Approximate values: calculated results with some random noise added.

When the complex formed by Ge replacing Y and Ge replacing Y in cubic Y$_{2}$O$_{3}$ (Ia$\bar{3}$) is treated with approximate r²SCAN, the lowest energy found at a separation of 5.35 Å relative to the nearest-neighbor pair (charge state +2) is 0.35 eV.
Estimated interfacial work of separation for Pm-3m PrCd(100) on I-42d CuPN2(101) (remark: this method failed a lab check: work of separation) (approximate r2SCAN+rVV10): about 4.26 J m-2.
The approximate HSE06 functional places the binding energy E$_{b}$ (energy cost of separating the pair) for neutral defects for Ga on Si's site next to O on C's site in 4H-SiC (P63mc) at about 3.48 eV.
For B on C's site next to Si on C's site in 4H-SiC (P63mc), the approximate HSE06 binding energy E$_{b}$ (energy cost of separating the pair) for neutral defects is 0.90 eV.
Approximate r²SCAN interface segregation energy E$_{seg}$ with respect to bulk Si for interstitial fluorine at the interface of Si$_{0.5}$Ge$_{0.5}$ grown on (111)-oriented silicon (1.95 × 10¹⁴ atoms per square centimeter) (remark: the alloy is an ordered stand-in): 0.01 eV.
When the GaAs/In$_{0.5}$Ga$_{0.5}$As$_{0.75}$P$_{0.25}$ heterojunction grown on GaAs(001) is treated with approximate HSE06 + SOC, the conduction band offset of In$_{0.5}$Ga$_{0.5}$As$_{0.75}$P$_{0.25}$ with respect to GaAs is -0.30 eV.
In approximate r²SCAN, the (3+/+) defect level above the top of the valence band associated with the complex formed by C replacing O and Ga replacing Hf in HfZrO$_{4}$ (Pc, compositionally ordered alloy) is about 1.99 eV.
Based on approximate r²SCAN, the three-dimensional diffusion barrier (upper limit) for migration of the In interstitial in Al$_{2}$O$_{3}$ (C2/m, θ-phase, charge state +3) (remark: The r2SCAN search in the smaller supercell gave a path whose top lies 0.5 eV above this path's highest saddle in that same cell; In r2SCAN a form with the displaced host atom further from the guest, or the host further rearranged, lies up to 0.5 eV below the lowest compact form; The r2SCAN search in 100 sites also met a path whose top is at only about 0.8 eV) is estimated at 1.95 eV.
If you need the binding energy E$_{b}$ (energy cost of separating the pair) for neutral defects for the complex formed by Cd replacing Ga and Mg replacing Ga in GaN, approximate HSE06 gives about 1.13 eV.
